Estimated by a model fitted to DFT

ML-HSE06 run on Ge, complex formed by Pt on a lattice site and a vanadium interstitial defect finished: binding energy ((Pt_Ge–vanadium_i)^{-1} formed from Pt_Ge^{-1} + vanadium_i^{0}, positive means attraction) = 1.37 eV
estimated HSE06 run on cubic Y2O3 (space group Ia-3), As–Ti complex (As_O–Ti_Y) finished: binding energy ((As_O–Ti_Y)^{+2} formed from As_O^{+1} + Ti_Y^{+1}, positive means attraction) = 1.08 eV
estimated HSE06 run on zinc-blende GaAs (space group F-43m), As on Ga's site next to Nb on Ga's site (remark: shallow levels aren't counted) finished: (+2/+1) double donor level above the valence band = 0.56 eV
surrogate HSE06 run on Si, interstitial I diffusion, charge state +3 finished: migration barrier = 2.03 eV
estimated HSE06 run on alpha-Al2O3 (space group R-3c), Hf on Al's site next to Sn on Al's site (remark: shallow levels aren't counted) finished: (+2/0) transition level above the valence band = 4.84 eV
ML-predicted HSE06 run on cubic Sc2O3, Be–Ni complex (Be_Sc–Ni_i) (remark: shallow levels aren't counted) finished: (0/-1) acceptor level above the valence band = 3.82 eV
ML-HSE06 run on monoclinic HfO2 (space group P21/c), Sc on Hf's site next to interstitial N (remark: shallow levels aren't counted) finished: (0/-2) transition level above the valence band = 2.9 eV
ML-HSE06 run on HfZrO4 (space group Pc), Ga on Zr's site next to Si on Zr's site, an ordered alloy finished: binding energy ((Ga_Zr–Si_Zr)^{+2} formed from Ga_Zr^{+1} + Si_Zr^{+1}, positive means attraction) = 0.5 eV
ML-estimated HSE06 run on alpha-quartz SiO2, C–C complex (C_Si–C_i) (remark: shallow levels aren't counted) finished: (+1/0) donor level above the valence band = 3.65 eV
estimated r2SCAN run on ZrO2 (space group P2_1/c), V_O-mediated Te_O diffusion, monoclinic, charge state 0 finished: migration barrier = 2.97 eV
ML-predicted HSE06 run on GaN, Ca–N complex (Ca_Ga–N_i) finished: binding energy (EF at the VBM, positive means attraction) = 1.87 eV
ML-HSE06 run on β-Si3N4, C–Mg complex (C_Si–Mg_Si) (remark: shallow levels aren't counted) finished: (-1/-2) double acceptor level above the valence band = 1.99 eV
ML-HSE06 run on AlN, Zn–O complex (Zn_Al–O_i) finished: binding energy (neutral pair from neutral constituents, positive means attraction) = 0.65 eV
ML-predicted HSE06 run on anatase (TiO2), C–Nb complex (C_O–Nb_Ti) finished: binding energy (neutral pair from neutral constituents, positive means attraction) = 0.74 eV
ML-predicted HSE06 run on hafnon (HfSiO4), N–Cu complex (N_O–Cu_i) finished: binding energy (neutral pair from neutral constituents, positive means attraction) = 4.83 eV
ML-estimated r2SCAN run on MoS2 (space group P6_3/mmc), interstitial Ag diffusion, bulk 2H, charge state +2 finished: migration barrier = 0.65 eV
ML-estimated HSE06 run on cubic diamond (C), Se–C complex (Se_C–C_i) (remark: shallow levels aren't counted) finished: (+2/+1) double donor level above the valence band = 0.54 eV
surrogate HSE06 run on SiC (space group P63mc), Ta migration by the vacancy mechanism, 4H, on C's site, paired with a vacancy of C, charge +1 finished: migration barrier = 6.03 eV
surrogate HSE06 run on h-BN, Cl–K complex (Cl_i–K_i) finished: binding energy (EF at the CBM, positive means attraction) = 1.27 eV
ML-predicted HSE06 run on CaF2 (space group Fm-3m), Pt migration by the interstitial mechanism, fluorite-type, charge 0 finished: migration barrier = 1.09 eV
ML-estimated HSE06 run on bixbyite In2O3, Se–Ni complex (Se_O–Ni_i) (remark: shallow levels aren't counted) finished: (+1/0) donor level above the valence band = 2.36 eV
estimated HSE06 run on 2H-WS2 (space group P63/mmc), Mo on W's site next to interstitial S (remark: shallow levels aren't counted) finished: (0/-1) acceptor level above the valence band = 1.34 eV
ML-estimated HSE06 run on tetragonal SrTiO3 (space group I4/mcm), Al on Sr's site next to N on O's site finished: binding energy (EF at midgap, positive means attraction) = 0.24 eV
ML-predicted HSE06 run on Cu2O (space group Pn-3m), As–Hf complex (As_O–Hf_Cu) finished: binding energy (EF at the VBM, positive means attraction) = 0.29 eV